ML-r²SCAN gives Sr3Mg2Al7 in R-3m an intrinsic resistivity at 300 K of 21 μΩ·cm.

ML-r²SCAN gives Y3Mg4Fe15P6Pt7 in Cc an intrinsic resistivity at 300 K of 103 μΩ·cm.

ML-r²SCAN predicts that Ba2Ca2Sb4Pt5 in P-43m, No. 215 has an intrinsic resistivity at 300 K of 63 μΩ·cm.

ML-r²SCAN gives Hf5Si3 in P6_3/mcm, No. 193 an intrinsic resistivity at 300 K of 36 μΩ·cm.